Neural-network predictions for possibly hypothetical materials.

Calculations on Pb7I2F12 [P-6, no. 174] with ML-r2SCAN meta-GGA yield a m_h* of 3.4 m_0.
With ML-r2SCAN+rVV10, we obtain for MgSbS2Br [C2/m, no. 12] a m_h* of 1.38 m_0.
With ML-r2SCAN meta-GGA, we obtain for Li3Pt6Al [Cmmm] an estimated E_g of 0.00 eV.
With ML-r2SCAN meta-GGA, we obtain for GaZnCdLiO4 [Pc, no. 7] an elastic shear modulus of 36.5 GPa.
With ML-r2SCAN+U, we obtain for Cr3Fe3Li4Sb2O16 (100) [Cm, no. 8] (from the bulk band edges) a VBM depth below vacuum of 5.13 eV.
With ML-r2SCAN+rVV10, we obtain for 1L PtTe2 supported on As(01-12) an unrelaxed interfacial cleavage energy of 0.38 J/m2.
Calculations on PdScHf6 (321) [Pm-3, no. 200] with ML-r2SCAN meta-GGA yield a specific surface energy of 1.88 J/m2.
Calculations on Ru21Nb7C2Se6 [P-3m1, no. 164] with ML-r2SCAN meta-GGA yield a heat of formation of -0.30 eV atom⁻¹.
Calculations on RhK3Se3 (100) [P2_1/c, no. 14] (from the bulk band edges) with ML-r2SCAN+rVV10 yield a VBM depth below vacuum of 3.25 eV.
Calculations on the NbSb–a-ZrO2 interface, with 4.5 interfacial O atoms per nm² with ML-r2SCAN meta-GGA (remark: a learned potential made the glass; this method failed a lab check) yield a metal gate effective work function of 4.43 eV.
Calculations on Ga2YLaO6 (021) [C2, no. 5] with ML-r2SCAN meta-GGA yield a specific surface energy of 1.28 J/m2.
Calculations on Zn2RaAs2 [P-3, no. 147] with ML-r2SCAN meta-GGA yield an elastic shear modulus of 31.8 GPa.
Calculations on 1L MoSe2 supported on Hf(0001) with ML-r2SCAN+rVV10 yield an unrelaxed interfacial cleavage energy of 2.11 J/m2.
Calculations on orthorhombic Y3TaO7(100) with a rhombohedral Sr3P2O8(01-12) overlayer with ML-r2SCAN+rVV10 with HSE06 band edges yield a valence band lineup (film measured from the substrate) of -1.08 eV.
Calculations on the (01-12) surface of YAlSiTe [P3m1] with ML-RPBE yield a CO adsorption energy (RPBE) of -0.62 eV.
With ML-r2SCAN+U, we obtain for Cr3NbSe2O12 [Cc, no. 9] an estimated E_g of 1.22 eV.
Calculations on a-P-Fe-Sn (14 at.% Fe and 9 at.% Sn, balance P) with ML-r2SCAN meta-GGA (remark: a learned potential made the glass) yield a ρ of 4.21 g cm⁻³.
With ML-r2SCAN meta-GGA, we obtain for a neutral Zr vacancy (V_Zr) in Nb2Zr3C5 [R-3m, no. 166] (under zirconium-rich conditions) a formation enthalpy of 6.31 eV.
With ML-r2SCAN meta-GGA, we obtain for crystalline AuRu on amorphous ZrO2 with 4.5 O/nm² between them (remark: a learned potential made the glass; this method failed a lab check) a metal gate effective work function of 5.52 eV.
With ML-r2SCAN meta-GGA, we obtain for Zn3Si6GeO17 [Pmn2_1, no. 31] a m_h* of 6.8 m_0.
With ML-r2SCAN+rVV10 with HSE06 band edges, we obtain for Cmce Bi2TeO6(010) on Pnma CaTiO3(010) a valence band lineup (film measured from the substrate) of 0.23 eV.
Calculations on ScAs on BP(110) with ML-r2SCAN meta-GGA yield an interface energy of 1.72 J/m2.
With ML-r2SCAN meta-GGA, we obtain for the (01-15) surface of Cu2Be3P10 [R3m] a VBM depth below vacuum of 5.09 eV.
Calculations on Ba5Sb2P [C2/c] with ML-r2SCAN+rVV10 yield an elastic shear modulus of 13.7 GPa.